Estimated by a model fitted to DFT

At the surrogate r²SCAN+rVV10 level, hexagonal Sm (0001) deposited on cubic Ti2C (100) shows a work of interfacial separation of 2.52 J/m².

According to surrogate r²SCAN+rVV10, cubic Pt (111) deposited on rhombohedral BaGeF6 (11-20) (remark: this method failed a lab check: work of separation) has a work of interfacial separation of 0.41 J/m².

According to surrogate r²SCAN+rVV10, trigonal GaPO4 (10-10) deposited on hexagonal BaNiO3 (10-10) has a work of interfacial separation of 0.48 J/m².

According to surrogate r²SCAN+rVV10, Fm-3m ZrB12(100) on Fm-3m HfC(100) has a work of interfacial separation of 3.25 J/m².

According to surrogate r²SCAN+rVV10, cubic PrHg (100) deposited on hexagonal TaB2 (10-11) has a work of interfacial separation of 2.69 J/m².

According to surrogate r²SCAN+rVV10, orthorhombic VB (001) deposited on cubic YSb (100) has a work of interfacial separation of 1.88 J/m².

According to surrogate r²SCAN+rVV10, Ccce AuSn4(110) on P4/mmm Ba2Nb5O9(001) has a work of interfacial separation of 0.94 J/m².

At the surrogate r²SCAN+rVV10 level, hexagonal Pd2Si (11-21) deposited on orthorhombic Co2Si (001) shows a work of interfacial separation of 3.45 J/m².